Learned estimates of DFT results for known or invented materials (not first-principles results):

ML-r2SCAN+rVV10 run on rhombohedral RbTbS2 (10-14) deposited on cubic SiGe (110) (remark: this method failed a lab check) finished: work per unit area to separate the interface into two free surfaces = 0.68 J m⁻²
ML-r2SCAN+rVV10 run on cubic ErNiSb (110) deposited on trigonal silica (10-10) (remark: this method failed a lab check) finished: work per unit area to separate the interface into two free surfaces = 2.38 J m⁻²
ML-r2SCAN+rVV10 run on P21/m Bi2In4S9(001) on P-4m2 CdZnTe2(100) [zincblende (110)] (remark: this method failed a lab check) finished: work per unit area to separate the interface into two free surfaces = 0.43 J m⁻²
ML-r2SCAN+rVV10 run on cubic cadmium fluoride (110) deposited on cubic SiC2N4 (100) (remark: this method failed a lab check) finished: work per unit area to separate the interface into two free surfaces = 1.02 J m⁻²
ML-r2SCAN+rVV10 run on monoclinic strontium dialuminate (001) deposited on cubic gallium phosphide (110) (remark: this method failed a lab check) finished: work per unit area to separate the interface into two free surfaces = 1.20 J m⁻²
ML-r2SCAN+rVV10 run on P63/mmc CrSb(10-11) on Pm-3m MgAg(100) (remark: this method failed a lab check) finished: work per unit area to separate the interface into two free surfaces = 2.01 J m⁻²
ML-r2SCAN+rVV10 run on tetragonal silver aluminum telluride (110) deposited on cubic PrMg2 (110) (remark: this method failed a lab check) finished: work per unit area to separate the interface into two free surfaces = 1.70 J m⁻²
ML-r2SCAN+rVV10 run on tetragonal dihafnium silicide (211) deposited on trigonal CaMg2As2 (10-11) (remark: this method failed a lab check) finished: work per unit area to separate the interface into two free surfaces = 1.30 J m⁻²
ML-r2SCAN+rVV10 run on cubic lanthanum tristannide (100) deposited on cubic yttrium dodecaboride (100) (remark: this method failed a lab check) finished: work per unit area to separate the interface into two free surfaces = 2.27 J m⁻²
ML-r2SCAN+rVV10 run on hexagonal magnesium diboride (0001) deposited on cubic copper (100), lattice match 3 (remark: this method failed a lab check) finished: work per unit area to separate the interface into two free surfaces = 4.03 J m⁻²
ML-r2SCAN+rVV10 run on Pm-3m FeCo(110) on Ibam SiS2(010) (remark: this method failed a lab check) finished: work per unit area to separate the interface into two free surfaces = 1.09 J m⁻²
ML-r2SCAN+rVV10 run on hexagonal osmium (0001) deposited on cubic HoTl (110) (remark: this method failed a lab check) finished: work per unit area to separate the interface into two free surfaces = 3.61 J m⁻²
ML-r2SCAN+rVV10 run on F-43m InAs(110) on Fm-3m ZrC(100) (remark: this method failed a lab check) finished: work per unit area to separate the interface into two free surfaces = 0.97 J m⁻²
ML-r2SCAN+rVV10 run on Pm-3m LaZn(110) on P63/mmc LiO(10-12) (remark: this method failed a lab check) finished: work per unit area to separate the interface into two free surfaces = 5.70 J m⁻²
ML-r2SCAN+rVV10 run on Cmce Ga(111) on P4/nmm SnO(001) (remark: this method failed a lab check) finished: work per unit area to separate the interface into two free surfaces = 0.61 J m⁻²
ML-r2SCAN+rVV10 run on cubic yttrium dihydride (111) deposited on orthorhombic barium titanate (100) (remark: this method failed a lab check) finished: work per unit area to separate the interface into two free surfaces = 1.75 J m⁻²
ML-r2SCAN+rVV10 run on cubic thorium mononitride (100) deposited on cubic aluminum (100), lattice match 4 (remark: this method failed a lab check) finished: work per unit area to separate the interface into two free surfaces = 1.97 J m⁻²
ML-r2SCAN+rVV10 run on hexagonal tungsten carbide (10-10) deposited on tetragonal NbPd3 (001), lattice match 2 (remark: this method failed a lab check) finished: work per unit area to separate the interface into two free surfaces = 5.33 J m⁻²
ML-r2SCAN+rVV10 run on trigonal magnesium chloride (0001) deposited on cubic strontium titanate (100) (remark: this method failed a lab check) finished: work per unit area to separate the interface into two free surfaces = 0.30 J m⁻²
ML-r2SCAN+rVV10 run on trigonal GST (0001) deposited on orthorhombic germanium selenide (100) (remark: this method failed a lab check) finished: work per unit area to separate the interface into two free surfaces = 0.35 J m⁻²
ML-r2SCAN+rVV10 run on tetragonal diiron boride (001) deposited on hexagonal niobium nitride (10-11) (remark: this method failed a lab check) finished: work per unit area to separate the interface into two free surfaces = 4.60 J m⁻²
ML-r2SCAN+rVV10 run on orthorhombic barium indate (100) deposited on orthorhombic Sr2In2O5 (100) (remark: this method failed a lab check) finished: work per unit area to separate the interface into two free surfaces = 3.11 J m⁻²
ML-r2SCAN+rVV10 run on orthorhombic dimolybdenum carbide (101) deposited on tetragonal barium tungstate (112) (remark: this method failed a lab check) finished: work per unit area to separate the interface into two free surfaces = 1.44 J m⁻²
ML-r2SCAN+rVV10 run on trigonal MgO2H2 (0001) deposited on cubic yttrium oxide (110) (remark: this method failed a lab check) finished: work per unit area to separate the interface into two free surfaces = 0.99 J m⁻²